1. a-Zn11.4P11.1Si10.7La2.5O64.3: ML-r2SCAN+rVV10 (remark: a learned potential made the glass) Young's modulus 60 GPa
2. monoclinic Ge3H5LiO4 (P21/c): ML-r2SCAN+rVV10 mean electron mass 1.39 electron masses
3. MgY on AlGaAs2(110): ML-r2SCAN with HSE06 band edges (remark: this method failed a lab check) electron barrier 0.70 eV
4. (112)-oriented tetragonal Mn9NbGe3B3 surface (P-4m2): ML-DFT-r2SCAN work function 4.24 eV
5. Ta2HfPtAgSb (R3m), neutral Pt vacancy, Pt-rich: ML-DFT-r2SCAN defect formation energy 4.41 eV
6. PtSe2 monolayer/CuZn (110) interface: ML-r2SCAN+rVV10 with HSE06 band edges (remark: this method failed a lab check) electron barrier 0.89 eV
7. monoclinic NiC2N2H4S4 (P2/m): ML-DFT-HSE06 estimated band gap 2.36 eV
8. AlGaN2 (0001)–Ni2Si interface: ML-r2SCAN with HSE06 band edges (remark: this method failed a lab check) electron barrier 1.95 eV